Formula  Symmetry  Theory  Bulk modulus [GPa]
Cs3Y3Ge5As4S24  P-1  ML-DFT-r2SCAN  17
monoclinic Hf3NaO7Tc  No. 11  ML-DFT-r2SCAN  157
tetragonal Al2BaGaNb2  No. 141  ML-r2SCAN+rVV10  64
triclinic Al6Fe2Ni8O21  No. 1  ML-r2SCAN+U  204
orthorhombic Er3Ge3Rh2  No. 63  ML-DFT-r2SCAN  115
trigonal O42S9Sb14Te7V5  No. 156  ML-r2SCAN+rVV10  34
Nd2GaTe  Cmcm  ML-DFT-r2SCAN  61
ScGaAs2  Cmc21  ML-DFT-r2SCAN  73
orthorhombic BiFS  No. 62  ML-DFT-r2SCAN  53
monoclinic B2C4Nb3Sc6  No. 15  ML-DFT-PBEsol  132
cubic AsHf2N  No. 216  ML-r2SCAN+rVV10  185
rhombohedral Bi2CaIn2  No. 166  ML-DFT-r2SCAN  36